# ML estimates for real and hypothetical materials (not simulated directly)

Cs2La4Pu2Sn5Se7 [P1] / ML-DFT-PBEsol / ΔEf: -1.3 eV atom⁻¹
amorphous Si73Sr19Ti8 oxide / an ML model of a learned potential / mass density ρm: 2.7 g/cm3